# Properties predicted by machine learning for materials that may not exist

tetragonal CuHfAs2 (#129), (100) facet | ML-r²SCAN | workfunction: 4.54 eV
hexagonal PbHgS2 (#176) | ML-r2SCAN and r2SCAN+rVV10 | ε(0): 26.5
tetragonal InSr4Y3 (#123) | ML-r²SCAN | compression modulus: 24.0 GPa
Zr3Ni2Zn9 (I212121) | ML-r²SCAN | estimated electronic band gap: 0.00 eV
monoclinic Cd4MgCeBa3LiAs7 (#6) | ML-r²SCAN | ε(0): 23.8
glassy Al32Hf11Te57 | ML-r2SCAN+rVV10 (remark: a learned potential made the glass) | Young modulus: 34.0 GPa
amorphous Mo73W12Au15 | ML-r²SCAN (remark: a learned potential made the glass) | formation energy per atom (E_form): 0.36 eV atom⁻¹
glassy La0.67Zr0.19Nb0.1Si0.04O1.715 | ML-r2SCAN+rVV10 (remark: a learned potential made the glass) | dens.: 5.89 g/cm3
B-terminated aluminium diboride-structured TiB2(0001) with an AgMg(110) overlayer | ML-r2SCAN+rVV10 (remark: this method failed a lab check) | work of interfacial separation per unit area: 3.26 J m⁻²
cubic Cs(110) on a cubic LiF(100) substrate | ML-r2SCAN+rVV10 with HSE06 band edges (remark: this method failed a lab check) | ΦBn: 3.85 eV
tetragonal ZnSnAs2(100)/cubic SrTiO3(110) interface, lattice match 4 | ML-r2SCAN+rVV10 (remark: this method failed a lab check) | interface separation energy: 0.67 J m⁻²
tetragonal RuSr2N2 (#139), (110) facet | an ML model of the study of adsorption in HSE06 (starting from r2SCAN+rVV10's structures) | CO adsorption energy (HSE06): -1.41 eV